Estimates for ideal, clean interfaces

At the ML-estimated r2SCAN+rVV10 level, In(101) deposited on ZnTiO₃(101̄4) (remark: this method failed a lab check: a work of adhesion's change between two substrates) shows an ideal work of separation (W_sep) of 0.59 J/m^2. According to ML-estimated r2SCAN+rVV10, CoSn(101̄0) on top of Er₂O₂Se(0001) (remark: this method failed a lab check: work of separation) has a separation work of 1.15 J/m^2. At the ML-estimated r2SCAN+rVV10 level, Pnma ZrPtGe(100) on Pa-3 SrN2O6(100) (remark: this method failed a lab check: work of separation) shows a separation work of 3.48 J/m^2. At the ML-estimated r2SCAN+rVV10 level, SrPd₅(0001) on top of CuAl₂(110) shows a separation work of 4.18 J/m^2. At the ML-estimated r2SCAN+rVV10 level, P-6m2 TaN(10-10) on P-4m2 CdZnTe2(100) [zincblende (110)] (remark: this method failed a lab check: work of separation) shows a separation work of 0.35 J/m^2. At the ML-estimated r2SCAN+rVV10 level, tetragonal MoO₂(100) on top of Pd(111) shows a separation work of 1.69 J/m^2. According to ML-estimated r2SCAN+rVV10, ZrSi(010) on top of SrSn(001) has a separation work of 1.25 J/m^2. At the ML-estimated r2SCAN+rVV10 level, Re(0001) on top of YB₄(100) shows a separation work of 2.97 J/m^2. At the ML-estimated r2SCAN+rVV10 level, SrSn₂As₂(0001) on top of β-W(111) shows a separation work of 2.65 J/m^2. At the ML-estimated r2SCAN+rVV10 level, Cmcm CrB(111) on Fm-3m VN(100) shows a separation work of 2.2 J/m^2. According to ML-estimated r2SCAN+rVV10, IrSi(011) on top of Al(111) has a separation work of 2.49 J/m^2. According to ML-estimated r2SCAN+rVV10, Zr(0001) on top of PtGe(001) has a separation work of 3.73 J/m^2.